# Surrogate-model predictions for known or invented materials

Task: estimate the ML-r2SCAN+rVV10 result for ZrO2-HfO2-Y2O3-TiO2 glass (28.1 mol% HfO2, 21.3 mol% TiO2 and 12.4 mol% Y2O3, balance ZrO2) (remark: a learned potential made the glass).
Answer: Young's modulus 133 GPa

Task: estimate the ML-r2SCAN+rVV10 result for amorphous Mg63Si27Hf10 oxide (remark: a learned potential made the glass).
Answer: Young's modulus 118 GPa

Q: What does ML-r2SCAN+rVV10 give for glassy Ca68Ge32 (remark: a learned potential made the glass)?
A: The Young's modulus is 33.3 GPa.

Task: estimate the ML-r2SCAN+rVV10 result for C22H18Mo38Si22 glass (2.897 g/cc) (remark: a learned potential made the glass).
Answer: Young's modulus 286 GPa

Q: What does ML-r2SCAN+rVV10 give for amorphous Si54B30Y16 oxide (remark: a learned potential made the glass)?
A: The Young's modulus is 59 GPa.

Q: What does ML-r2SCAN+rVV10 give for ZnO-SnO2-Al2O3 glass (29.4 mol% SnO2 and 1.5 mol% Al2O3, balance ZnO) (remark: a learned potential made the glass)?
A: The Young's modulus is 108 GPa.

Task: estimate the ML-r2SCAN+rVV10 result for amorphous Se94Ti6 oxynitride with 25% N (remark: a learned potential made the glass).
Answer: Young's modulus 39.0 GPa

Task: estimate the ML-DFT-r2SCAN result for amorphous W59Y18Al11Ta12 (remark: a learned potential made the glass; the modulus is about 15% above a fully relaxed glass's).
Answer: Young's modulus 126 GPa

Q: What does ML-r2SCAN+rVV10 give for Ge0.57Ti0.43O2 glass (remark: a learned potential made the glass)?
A: The Young's modulus is 66 GPa.

Task: estimate the ML-r2SCAN+rVV10 result for Si0.85P0.09Mg0.06O1.985 glass (remark: a learned potential made the glass).
Answer: Young's modulus 66 GPa

Q: What does ML-r2SCAN+rVV10 give for Ca0.56Al0.27Y0.17OxNy glass (N/(N+O) = 0.47) (remark: a learned potential made the glass)?
A: The Young's modulus is 91 GPa.

Q: What does ML-r2SCAN+rVV10 give for Al2O3-HfO2-ZrO2-SrO glass (24.8 mol% HfO2, 10.9 mol% ZrO2 and 9.3 mol% SrO, balance Al2O3) (remark: a learned potential made the glass)?
A: The Young's modulus is 142 GPa.

Task: estimate the ML-r2SCAN+rVV10 result for amorphous In55Sb25Se20 (remark: a learned potential made the glass).
Answer: Young's modulus 39.2 GPa

Q: What does ML-r2SCAN+rVV10 give for Ge5S61Sb9Se25 glass (remark: a learned potential made the glass)?
A: The Young's modulus is 12.4 GPa.

Q: What does ML-r2SCAN+rVV10 give for Ta2O5-Nb2O5-GeO2 glass (30 mol% Nb2O5 and 18.2 mol% GeO2, balance Ta2O5) (remark: a learned potential made the glass)?
A: The Young's modulus is 79 GPa.

Q: What does ML-r2SCAN+rVV10 give for Mg30Se39Si31 glass (remark: a learned potential made the glass)?
A: The Young's modulus is 51.9 GPa.

Task: estimate the ML-r2SCAN+rVV10 result for B0.68H0.32 glass (2.129 g/cc) (remark: a learned potential made the glass).
Answer: Young's modulus 268 GPa

Task: estimate the ML-r2SCAN+rVV10 result for amorphous Sb11In4Ge6Se79 (remark: a learned potential made the glass).
Answer: Young's modulus 16.0 GPa

Task: estimate the ML-r2SCAN+rVV10 result for Ge29P6Se55Si10 glass (remark: a learned potential made the glass).
Answer: Young's modulus 22.3 GPa

Task: estimate the ML-r2SCAN+rVV10 result for Al2O3-HfO2-SiO2 glass (29.8 mol% SiO2 and 24.2 mol% Al2O3, balance HfO2) (remark: a learned potential made the glass).
Answer: Young's modulus 123 GPa

Task: estimate the ML-r2SCAN+rVV10 result for As29S38Se33 glass (remark: a learned potential made the glass).
Answer: Young's modulus 13.2 GPa

Q: What does ML-DFT-r2SCAN give for glassy B5Co34Fe54Ta7 (remark: a learned potential made the glass; the modulus is about 15% above a fully relaxed glass's)?
A: The Young's modulus is 158 GPa.

Task: estimate the ML-r2SCAN+rVV10 result for Ca49H23N28 glass (3.231 g/cc) (remark: a learned potential made the glass).
Answer: Young's modulus 138 GPa

Task: estimate the ML-r2SCAN+rVV10 result for amorphous Zr39Hf37La24 oxynitride with 61% N (remark: a learned potential made the glass).
Answer: Young's modulus 125 GPa